Surrogate-model predictions

Calculations on the first-neighbour pair formed by Hf occupying one Al site and Te on the O sublattice in α-Al2O3 with estimated HSE06 yield a E_B (neutral) of 0.63 eV.